Estimates from a network trained on simulations for known or invented materials (not first-principles results).

a solid solution of gallium in silver at a temperature of 700 K was studied in ML-r²SCAN, where its free energy of solute segregation to grain boundaries equals -0.19 eV.
Within ML-r²SCAN, a solid solution of zirconium in cobalt at a temperature of 650 K is found to have a free energy of solute segregation to grain boundaries of -0.99 eV.
Within ML-r²SCAN, a solid solution of mercury in rhodium at a temperature of 900 K is found to have a free energy of solute segregation to grain boundaries of -0.68 eV.
Within ML-r²SCAN, a solid solution of nitrogen in ruthenium at a temperature of 900 K is found to have a free energy of solute segregation to grain boundaries of -1.08 eV.
Within ML-r²SCAN, Sn in Mo at 550 K is found to have a free energy of solute segregation to grain boundaries of -0.93 eV.
a solid solution of carbon in nickel at a temperature of 700 K was studied in ML-r²SCAN, where its free energy of solute segregation to grain boundaries equals -0.80 eV.
Within ML-r²SCAN, a solid solution of iodine in molybdenum at a temperature of 800 K is found to have a free energy of solute segregation to grain boundaries of -1.70 eV.
Within ML-r²SCAN, a solid solution of technetium in silver at a temperature of 600 K is found to have a free energy of solute segregation to grain boundaries of -0.04 eV.
Within ML-r²SCAN, a solid solution of zinc in ruthenium at a temperature of 650 K is found to have a free energy of solute segregation to grain boundaries of -0.47 eV.
Within ML-r²SCAN, a solid solution of gold in aluminum at a temperature of 650 K is found to have a free energy of solute segregation to grain boundaries of -0.44 eV.
a solid solution of arsenic in aluminum at a temperature of 900 K was studied in ML-r²SCAN, where its free energy of solute segregation to grain boundaries equals -0.46 eV.
Within ML-r²SCAN, a solid solution of chromium in nickel at a temperature of 700 K is found to have a free energy of solute segregation to grain boundaries of -0.18 eV.
Within ML-r²SCAN, a solid solution of barium in iridium at a temperature of 550 K is found to have a free energy of solute segregation to grain boundaries of -2.68 eV.
Within ML-r²SCAN, a solid solution of fluorine in palladium at a temperature of 500 K is found to have a free energy of solute segregation to grain boundaries of -0.73 eV.
a solid solution of chromium in copper at a temperature of 900 K was studied in ML-r²SCAN, where its free energy of solute segregation to grain boundaries equals -0.30 eV.
Ba in Rh at 600 K was studied in ML-r²SCAN, where its free energy of solute segregation to grain boundaries equals -2.16 eV.
Mg in Cu at 900 K was studied in ML-r²SCAN, where its free energy of solute segregation to grain boundaries equals -0.44 eV.
Within ML-r²SCAN, a solid solution of selenium in aluminum at a temperature of 700 K is found to have a free energy of solute segregation to grain boundaries of -0.88 eV.
Within ML-r²SCAN, a solid solution of oxygen in iridium at a temperature of 600 K is found to have a free energy of solute segregation to grain boundaries of -1.40 eV.
a solid solution of cadmium in molybdenum at a temperature of 600 K was studied in ML-r²SCAN, where its free energy of solute segregation to grain boundaries equals -1.01 eV.
Within ML-r²SCAN, a solid solution of yttrium in aluminum at a temperature of 550 K is found to have a free energy of solute segregation to grain boundaries of -0.93 eV.
Within ML-r²SCAN, Bi in Ag at 800 K is found to have a free energy of solute segregation to grain boundaries of -0.31 eV.
Within ML-r²SCAN, a solid solution of carbon in platinum at a temperature of 600 K is found to have a free energy of solute segregation to grain boundaries of -0.35 eV.
a solid solution of indium in ruthenium at a temperature of 450 K was studied in ML-r²SCAN, where its free energy of solute segregation to grain boundaries equals -0.75 eV.